Estimates for ideal, clean interfaces

- ruthenium diboride (210) covered by lead(111): estimated r2SCAN+rVV10 (remark: this method has passed no lab check, and failed one on pairs that react) work of separation 1.59 J m⁻²